Estimates from a network trained on simulations for real and hypothetical materials (not first-principles results).

Q: What does ML-r²SCAN give for Pd4SiAu (C2/c, monoclinic)?
A: The atomization energy per atom is 4.48 eV per atom.

Q: What does ML-r2SCAN+rVV10 give for Rb4Al6Ag6Se7S11 (C2, monoclinic)?
A: The atomization energy per atom is 3.74 eV per atom.

Task: estimate the ML-r²SCAN result for La7Ir4Pt (Cm).
Answer: atomization energy per atom 5.98 eV per atom

Task: estimate the ML-r²SCAN result for Yb2MgIr3Sn4 (P-4m2, tetragonal).
Answer: atomization energy per atom 4.55 eV per atom

Q: What does ML-r²SCAN give for Au6AlSe2 (P21/m, monoclinic)?
A: The atomization energy per atom is 3.42 eV per atom.

Task: estimate the ML-r²SCAN result for YZn5Li2 (Immm, orthorhombic).
Answer: atomization energy per atom 2.07 eV per atom

Task: estimate the ML-r²SCAN result for Cs2Mn(ClO3)6 (R-3, rhombohedral).
Answer: atomization energy per atom 2.83 eV per atom

Q: What does ML-r²SCAN give for Ca4MgZn7SbAs7 (P1, triclinic)?
A: The atomization energy per atom is 2.92 eV per atom.